Estimates for ideal, clean interfaces

{"compound": "MoN(10-11) grown on Pd3B(001)", "method": "ML-r2SCAN+rVV10", "work of separation [J/m²]": 3.2}
{"compound": "NbIr3(111) grown on TiSe2(0001)", "method": "ML-r2SCAN+rVV10", "work of separation [J/m²]": 1.6}
{"compound": "Pd5B2(100) grown on SnO2(100)", "method": "ML-r2SCAN+rVV10", "remark": "this method failed a lab check: work of separation", "work of separation [J/m²]": 1.8}
{"compound": "Al(001) on VB(101) (CrB structure)", "method": "ML-r2SCAN+rVV10", "remark": "this method has passed no lab check, and failed one on pairs that react", "work of separation [J/m²]": 3.4}
{"compound": "AuZn(110) grown on ScB12(110)", "method": "ML-r2SCAN+rVV10", "work of separation [J/m²]": 2.5}
{"compound": "W-terminated WC(0001)/Hf(0001) interface", "method": "ML-r2SCAN+rVV10", "remark": "this method has passed no lab check, and failed one on pairs that react", "work of separation [J/m²]": 4.7}
{"compound": "Pm-3m YAg(110) on F-43m CuCl(100)", "method": "ML-r2SCAN+rVV10", "remark": "this method failed a lab check: work of separation", "work of separation [J/m²]": 2.1}
{"compound": "polar orthorhombic hafnia-structured ZrO2(110)/Ce(001) interface", "method": "ML-r2SCAN+rVV10", "remark": "this method failed a lab check: a work of adhesion's change between two substrates", "work of separation [J/m²]": 1.9}
{"compound": "Na2S(111) grown on SrAgP(10-10)", "method": "ML-r2SCAN+rVV10", "work of separation [J/m²]": 0.5}
{"compound": "cubic GeTe(100) grown on Ca2AsI(10-14)", "method": "ML-r2SCAN+rVV10", "work of separation [J/m²]": 0.6}
{"compound": "Fe2B(101) grown on NbTe4(100)", "method": "ML-r2SCAN+rVV10", "work of separation [J/m²]": 1.4}
{"compound": "P-6m2 TaN(10-10) on P63mc ZnS(10-10)", "method": "ML-r2SCAN+rVV10", "remark": "this method failed a lab check: work of separation", "work of separation [J/m²]": 0.4}
{"compound": "Nb2AlC(0001) grown on SmRh(111)", "method": "ML-r2SCAN+rVV10", "work of separation [J/m²]": 3.8}
{"compound": "I4/mcm W5Si3(100) on Pnma CoB(001)", "method": "ML-r2SCAN+rVV10", "work of separation [J/m²]": 3.5}
{"compound": "LaInO3(010)/CuAu(101) interface", "method": "ML-r2SCAN+rVV10", "remark": "this method failed a lab check: a work of adhesion's change between two substrates", "work of separation [J/m²]": 1.7}
{"compound": "Mo5Si3(100) grown on CaAg(111)", "method": "ML-r2SCAN+rVV10", "work of separation [J/m²]": 2.3}